Neural-network predictions for real and hypothetical materials

Calculations on amorphous Ta51Co49 oxide with ML-r²SCAN+rVV10 (remark: a learned potential made the glass) yield a formation energy per atom of -2.57 eV atom⁻¹.
With ML-r²SCAN+rVV10, we obtain for amorphous Ge8Si23Te69 (at.%) (remark: a learned potential made the glass) a formation energy per atom of 0.04 eV atom⁻¹.
With ML-r²SCAN+rVV10, we obtain for amorphous (SnO2)0.526(In2O3)0.17(TiO2)0.304 (remark: a learned potential made the glass) a formation energy per atom of -2.18 eV atom⁻¹.
Calculations on amorphous Si88Ga12 oxide with ML-r²SCAN+rVV10 (remark: a learned potential made the glass) yield a formation energy per atom of -2.85 eV atom⁻¹.
With ML-r²SCAN+rVV10, we obtain for amorphous Si37Ni63 at 2.569 g/cm³ (remark: a learned potential made the glass) a formation energy per atom of -0.20 eV atom⁻¹.
Calculations on amorphous (SiO2)0.575(In2O3)0.198(HfO2)0.228 with ML-r²SCAN+rVV10 (remark: a learned potential made the glass) yield a formation energy per atom of -2.73 eV atom⁻¹.
With ML-r²SCAN+rVV10, we obtain for amorphous Ba0.69Al0.31O0.99N0.11 (remark: a learned potential made the glass) a formation energy per atom of -2.84 eV atom⁻¹.
With ML-r²SCAN+rVV10, we obtain for amorphous Zn50In31Sn19 oxide (remark: a learned potential made the glass) a formation energy per atom of -1.68 eV atom⁻¹.